Q: What does ML-hybrid DFT (HSE06) give for barium vanadium tungsten oxide (Ba4V2WO12) in R3m?
A: The predicted band gap with SOC is 4.2 eV.

Task: estimate the ML-hybrid DFT (HSE06) result for C15H13BrF2S in P21.
Answer: predicted band gap with SOC 4.0 eV

Q: What does ML-GW (G0W0 from r²SCAN) give for SnBe2GaSe4 in I-42m?
A: The predicted band gap with SOC is 1.1 eV.

Task: estimate the ML-DFT (r2SCAN) result for Cr3PtIr12 intermetallic in P4/mmm.
Answer: predicted band gap with SOC 0.0 eV